Surrogate-model predictions

1. polar orthorhombic hafnium dioxide, Ru hopping between interstitial positions, singly positive: ML-predicted hybrid DFT (HSE06) migration barrier 2.61 eV